{"compound": "BaAsO", "space_group": "Pmn21", "method": "ML-DFT-HSE06", "estimated band gap [eV]": 0.60}
{"compound": "Sc2O2S (0001) (P63/mmc)/CuInS2 (110) (I-42d) heterointerface", "method": "ML-r2SCAN+rVV10 with HSE06 band edges", "valence offset (film less substrate) [eV]": -0.88}
{"compound": "AuF (gold monofluoride)", "space_group": "No. 164", "system": "(0001) face", "method": "ML-DFT-r2SCAN", "work function [eV]": 6.73}
{"compound": "Cs9O4", "space_group": "No. 162", "method": "ML-DFT-r2SCAN", "estimated band gap [eV]": 0.00}
{"compound": "K2Na2ZrGeO6", "space_group": "No. 2", "method": "ML-DFT-HSE06", "static permittivity": 10.2}
{"compound": "ErS/InGaP2 (001) contact", "method": "ML-r2SCAN with HSE06 band edges", "remark": "this method failed a lab check; 4f levels left out", "electron barrier [eV]": 0.86}
{"compound": "SrPd2 (100) (Fd-3m)/SrTa2O6 (001) (Pnma) Schottky contact", "method": "ML-r2SCAN+rVV10 with HSE06 band edges", "remark": "this method failed a lab check", "electron barrier [eV]": 0.39}
{"compound": "GdGaMoO6", "space_group": "No. 149", "method": "ML-DFT-r2SCAN", "mean electron mass [m_e]": 1.01}
{"compound": "TmTl (100) (Pm-3m)/Ba2OTe (001) (P4/nmm) Schottky contact", "method": "ML-r2SCAN+rVV10 with HSE06 band edges", "remark": "this method failed a lab check; 4f levels left out", "electron barrier [eV]": -0.14}
{"compound": "As (0001) (R-3m)/GeAsSe (001) (Pnna) Schottky contact", "method": "ML-r2SCAN+rVV10 with HSE06 band edges", "remark": "this method failed a lab check", "electron barrier [eV]": 0.65}
{"compound": "K2Fe(SeO4)2·2H2O", "space_group": "P-1", "method": "ML-r2SCAN+U and HSE06", "static permittivity": 6.46}
{"compound": "Au2Ti6N5", "space_group": "R-3m", "system": "(01-12) surface", "method": "ML-DFT-r2SCAN", "adsorption energy of F by r2SCAN [eV]": -2.32}
{"compound": "C12Li10Cl2HgN2O4", "space_group": "No. 2", "method": "ML-DFT-HSE06", "estimated band gap [eV]": 2.96}
{"compound": "Bi4O4Se3", "space_group": "No. 38", "system": "substitutional In impurity at the Bi site (InBi)", "method": "an ML model of the study of a defect (r2SCAN, against HSE06's band edges)", "remark": "further charges may be stable", "defect's formation energy in mid-gap, under the growth that favours it [eV]": 0.71}
{"compound": "SiFe2Ir3", "space_group": "No. 99", "method": "ML-DFT-r2SCAN", "phonon-limited resistivity at 300 K [μΩ cm]": 19.4}
{"compound": "NaLiZrBeGe2F12", "space_group": "No. 4", "method": "ML-r2SCAN+rVV10", "mean electron mass [m_e]": 10.5}